Estimates, from a fitted model

Columns: ML-estimated fundamental gap [electronvolts]; ML-estimated incompressibility [GPa]
P2₁/c Cs₂AgSbSe₄ = 1.59, 15.4
Ca₃Fe₂I₂O₅ = 1.91, 63
Sr₆Ga₄B₁₄O₃₃ = 4.94, 74
Zn₀.₉Mn₀.₁Se (zinc manganese selenide) = 2.76, 64
VBi₂CI₁₄ = 1.41, 10.0
Ag₁.₇₅Pb₀.₂₅PHO₄ = 3.20, 60
KNdZnTe₃ (potassium neodymium zinc telluride) = 1.73, 22.3
BaBiS3 = 1.27, 41.2
K₃Y₃Ge₇S₂₀ = 2.85, 28.0
Bi₂SBr₂O₁₁ = 3.92, 42.0
Ag2MgSiS4 = 3.27, 62
Ga₂SiPbS₆ = 2.78, 37.0
Fe₀.₃₃Sn₀.₆₇Se (iron tin selenide) = 0.70, 40.5
CrHg₃Ba₂O₈ (chromium mercury barium oxide) = 2.32, 63
Rb₃Gd₂La₃O₉ (rubidium gadolinium lanthanum oxide) = 4.91, 75
CsNa₀.₆Li₀.₄O (cesium sodium lithium oxide) (Pnma) = 3.31, 29.5
GdV₂SbO₈ = 2.12, 110
Ag₀.₉₅Li₀.₀₅Se (silver lithium selenide) = 0.93, 46.9
MgHg₀.₉₂Cd₀.₀₈Sn₂As₄ = 0.39, 56
Sr₃Ga₂Ge₆O₁₈ = 4.81, 102
As2O3S2 = 2.91, 14.9
Cu₀.₆₇₅Tl₀.₀₇₅Ag₀.₂InTe₂ = 0.92, 37.8
Ag₂GePtSe₄ = 0.94, 48.1
Cs₂NaTm₀.₉₈Y₀.₀₂Cl₆ = 7.14, 21.9